Output of a DFT surrogate for real and hypothetical materials (not calculations):

When AlC$_2$P (P$\bar{4}$m2, tetragonal) is calculated with ML-r2SCAN, the electron effective mass is 0.32 electron masses.

We ran ML-r2SCAN+rVV10 on PH$_4$Y(C$_2$O$_4$)(SO$_4$)·H$_2$O (P2$_1$/c, monoclinic) and found that its electron effective mass is 7.0 electron masses.

When CrCoTlF$_6$ (C2, monoclinic) is calculated with ML-r2SCAN+U, the electron effective mass is 14.9 electron masses.

We ran ML-r2SCAN on HfTl$_2$F$_6$ (C2/m, monoclinic) and found that its electron effective mass is 0.68 electron masses.

We ran ML-r2SCAN+U on MgGe2Fe2(PO4)4 (P1) and found that its electron effective mass is 3.8 electron masses.

We ran ML-r2SCAN+rVV10 on S$_{14}$H$_{16}$FN$_5$O$_3$ (P$\bar{1}$, triclinic) and found that its electron effective mass is 5.8 electron masses.

We ran ML-r2SCAN, without spin-orbit coupling, over all directions on Y3InN4 (I4/mmm) and found that its electron effective mass is 0.29 electron masses.

We ran ML-r2SCAN on K$_2$Mg(SeO$_4$)$_2$·6H$_2$O (P2$_1$/c, monoclinic) and found that its electron effective mass is 0.63 electron masses.

We ran ML-r2SCAN on FeMgLa$_6$As$_2$Se$_{14}$ (P$\bar{1}$, triclinic) and found that its electron effective mass is 4.3 electron masses.

When C$_{14}$H$_8$I$_2$ (C2/c, monoclinic) is calculated with ML-r2SCAN+rVV10, the electron effective mass is 2.9 electron masses.

We ran ML-r2SCAN+rVV10 on C$_{12}$Rb$_{11}$N$_3$O (P2$_1$, monoclinic) and found that its electron effective mass is 2.30 electron masses.

When Sn$_6$Ti$_3$HfO$_{20}$ (Cmmm, orthorhombic) is calculated with ML-r2SCAN+U, the electron effective mass is 1.92 electron masses.

We ran ML-r2SCAN+U on Mn$_5$Sb$_3$TeO$_{15}$ (P$\bar{1}$, triclinic) and found that its electron effective mass is 0.40 electron masses.

When Mg$_3$B$_2$I$_{12}$ (P$\bar{3}$, trigonal) (carriers: electrons) is calculated with ML-HSE06 without spin-orbit coupling, over all directions, the electron effective mass is 1.57 electron masses.

We ran ML-r2SCAN on KNH$_2$SO$_3$ (Pbcm, orthorhombic) and found that its electron effective mass is 0.54 electron masses.

When Li2PaBr6 (P-31m) is calculated with ML-r2SCAN+rVV10, the electron effective mass is 23.5 electron masses.

We ran ML-r2SCAN on Ga$_5$Sc$_3$O$_{12}$ (P$\bar{1}$, triclinic) and found that its electron effective mass is 0.41 electron masses.

When MnK$_2$Sb$_2$S$_6$ (P$\bar{3}$, trigonal) is calculated with ML-r2SCAN+rVV10, the electron effective mass is 1.63 electron masses.

We ran ML-r2SCAN, without spin-orbit coupling, over all directions on Cu4GeS4 (P21/c) and found that its electron effective mass is 0.217 electron masses.

When NpKO$_2$ (R$\bar{3}$m, rhombohedral) is calculated with ML-r2SCAN, the electron effective mass is 0.62 electron masses.

When SrCdSbH (P4/nmm) is calculated with ML-r2SCAN+rVV10, the electron effective mass is 0.248 electron masses.

When Ba$_2$LiSbO (P4/mmm, tetragonal) is calculated with ML-HSE06 with spin-orbit coupling where it matters, over all directions, the electron effective mass is 0.211 electron masses.

We ran ML-r2SCAN on Sc$_2$CaSrO$_5$ (P2$_1$/c, monoclinic) and found that its electron effective mass is 1.24 electron masses.

When IrCu$_3$Ag$_2$F$_{12}$ (R$\bar{3}$m, rhombohedral) is calculated with ML-r2SCAN, the electron effective mass is 12.8 electron masses.